These calculated values have been blurred a little, so none is exact.

Approximate HSE06+SOC | As for Si in plane 2 (site 1, with 4 Si as neighbours) at a contact of amorphous Co0.50Si0.50 on Si, sample 2 | dopant segregation energy referenced to the bulk | -0.99 eV
The dopant segregation energy referenced to the bulk obtained with approximate HSE06 (VASP, unrelaxed) for silicon contacted by amorphous Ni₀.₅₀Si₀.₅₀ (sample 3) with Sb in place of Si at site 1 of plane 3 (4 neighboring Si atoms) is about -0.5 eV.
If approximate r2SCAN (VASP, unrelaxed) is used for Sb for Si in plane 4 (site 1, with 1 Ge and 3 Si as neighbours) at a contact of amorphous Ti0.33(Si,Ge)0.67 on Si0.5Ge0.5, sample 4, the resulting dopant segregation energy referenced to the bulk is -0.20 eV.
For In for Si in plane 1 (site 1, with 4 Si as neighbours) at a contact of amorphous Ti0.50Si0.50 on Si, wide sample 4, we find the approximate HSE06 (VASP, unrelaxed) dopant segregation energy referenced to the bulk to be -1.7 eV.
Approximate HSE06 (VASP, unrelaxed, k points: 2, spin orbit: False) dopant segregation energy referenced to the bulk for Sb for Si in plane 1 (site 2, with 2 Ti and 2 Si as neighbours) at a contact of amorphous Ti0.50Si0.50 on Si, sample 10: about -1.50 eV.
The predicted dopant segregation energy referenced to the bulk for the As-on-Si defect in atomic layer 5 (site 1, next to 4 Si atoms) of the Si/amorphous Ti₀.₅₀Si₀.₅₀ junction, wide sample 1, using approximate HSE06+SOC, is about -0.22 eV.
Property: dopant segregation energy referenced to the bulk; system: As for Ge in the film (site 6, with 7 Ti, 1 Ge and 1 Si as neighbours) at a contact of amorphous Ti0.50(Si,Ge)0.50 on Si0.5Ge0.5, sample 4; approximate HSE06 (VASP, unrelaxed, k points: 2) value: -1.1 eV.
This section concerns silicon contacted by amorphous Ti₀.₅₀Si₀.₅₀ (sample 14) with Sb in place of Si at site 1 of plane 5 (4 neighboring Si atoms), whose dopant segregation energy referenced to the bulk in approximate r2SCAN (VASP, relaxed, spin orbit: False) is about -0.2 eV.
Approximate r2SCAN (Ansatz, unrelaxed, k points: 2, spin orbit: False) dopant segregation energy referenced to the bulk for Sb for Si in plane 2 (site 4, with 3 Ti and 2 Si as neighbours) at a contact of amorphous Ti0.50Si0.50 on Si, sample 11: -1.83 eV.
Approximate HSE06+SOC puts the dopant segregation energy referenced to the bulk for Sb at film void site 1 (neighbors Ti ×3, Ge ×5) in a-Ti₀.₅₀Ge₀.₅₀/Ge contact stack sample #1 at -1.33 eV.
Going by approximate r2SCAN (VASP, relaxed, force limit: 0.01, spin orbit: False), the dopant segregation energy referenced to the bulk for Sn_Si at the a-Ti₀.₃₃(Si,Ge)0.67/Si₀.₅Ge₀.₅ interface (sample 3, plane 4, site 2, coordinated by 4 Si) should be 0.01 eV.
